Surrogate-model predictions

wurtzite GaN, Ca in place of one Ga atom paired with substitutional Sc on the Ga sublattice by surrogate HSE06 → fixed-charge binding energy (q = +1) 0.07 eV
monoclinic HfO2, interstitial Cu next to interstitial Li by estimated HSE06 → binding energy when E_F lies at the host's own trapped hole's level -0.4 eV
3C-SiC, Au on Si's site next to B on Si's site by ML-estimated HSE06 → energy released by the reaction Au_Si(-1) + B_Si(-1) → Au_Si–B_Si(-2) -0.15 eV